tetragonal As2 Ni7 Rh1 Se2 [I4/mmm] / ML-r2SCAN / ρλ product along the least favorable axis: 63 ×10⁻¹⁶ Ω m²
tetragonal Al1 Pt2 Sr1 [P4/mmm] / ML-r2SCAN / ρλ product along the least favorable axis: 18.7 ×10⁻¹⁶ Ω m²